Surrogate-model predictions

diamond cubic Si, complex formed by B at a substitutional site and an interstitial vanadium atom
functional: ML-HSE06
remark: shallow levels aren't counted
(1+/0) CTL above the VBM: 0.83 eV

bixbyite Sc2O3, Ca at a site normally held by Sc as a nearest neighbour of the Li interstitial
functional: ML-HSE06
remark: shallow levels aren't counted
transition level above valence band (+1/0): 0.41 eV

β-Ga2O3, Si on the Ga site beside Na in place of one Ga atom
functional: ML-estimated HSE06
remark: shallow levels aren't counted
ε(+1/0) above the valence band maximum: 0.87 eV

3C-SiC, extra Cl atom between lattice sites directly beside the V_C defect
functional: ML-predicted HSE06
remark: shallow levels aren't counted
transition level for +1/0 relative to the VBM: 1.85 eV

α-Al2O3 (R-3c), substitutional tellurium on the oxygen sublattice beside gallium substituting for aluminum
functional: ML-predicted HSE06
remark: shallow levels aren't counted
transition level above valence band (+4/+3): 0.59 eV

Hf0.5Zr0.5O2 in hafnia's polar orthorhombic form, with Hf and Zr in alternate (001) planes, Ge on Zr's site next to Li on Hf's site
functional: ML-HSE06
remark: shallow levels aren't counted
-3/-5 charge-state transition energy above the VBM: 4.64 eV

hexagonal La2O3 (P-3m1), nearest-neighbor pair of a C_O substitution and aluminum on the lanthanum site
functional: surrogate HSE06
remark: shallow levels aren't counted
+6/+4 thermodynamic level (from VBM): 2.39 eV

bixbyite In2O3 (Ia-3), one S atom in place of a host O atom in the first coordination shell of the S-on-O substitution
functional: ML-HSE06
remark: shallow levels aren't counted
thermodynamic +4/+2 level above the valence band: 0.92 eV